Estimated by a model fitted to DFT

Pnma SrZnO2(001) on P4/nmm BiOCl(001)
functional: ML-predicted r²SCAN+rVV10
work of separation: 0.47 J/m²

HoHg(100)/BaNb4O6(100) junction
functional: ML-predicted r²SCAN+rVV10
work of separation: 2.91 J/m²

TiSi(001)/Cr3C2(101) junction
functional: ML-predicted r²SCAN+rVV10
work of separation: 3.68 J/m²

Pm-3m NbIr3(100) on I-43m Li3NbO4(100)
functional: ML-predicted r²SCAN+rVV10
remark: this method failed a lab check: work of separation
work of separation: 1.57 J/m²